Q: What does ML-r2SCAN give for amorphous Ga97Y3 oxide (remark: a learned potential made the glass)?
A: The static k value is 11.4.